Predictions of a model fitted to DFT for real and hypothetical materials (not simulated directly).

Mo3Cu2Te12 (space group R-3c, No. 167); ML-r²SCAN+U; predicted electronic band gap 0.2 eV
RbEuSiS4 (space group P21/m); ML-r²SCAN; predicted electronic band gap 0.0 eV
Zr2TiPt (space group P4/mmm); ML-r²SCAN; predicted electronic band gap 0.0 eV
Sn4Li4Lu3 (space group Immm, No. 71); ML-r²SCAN; predicted electronic band gap 0.0 eV